At the ML-HSE06 level, SrBr3 in Pmmn shows an estimated VBM–CBM gap of 0.05 eV. At the ML-HSE06 level, PbS3 in #11 shows an estimated VBM–CBM gap of 0.64 eV. At the ML-HSE06 level, Li6Ca4Tl2BrF23 in #2 shows an estimated VBM–CBM gap of 3.42 eV. At the ML-HSE06 level, Be3Te2S in #36 shows an estimated VBM–CBM gap of 3.20 eV. At the ML-HSE06 level, C13H12Br2N2OCa in #2 shows an estimated VBM–CBM gap of 3.44 eV. According to ML-HSE06, SnSiS3 in #7 has an estimated VBM–CBM gap of 2.73 eV. According to ML-HSE06, C5H5CoCl7O2 in #14 has an estimated VBM–CBM gap of 4.12 eV. According to ML-HSE06, C10H18MnN4O10 in #12 has an estimated VBM–CBM gap of 3.68 eV.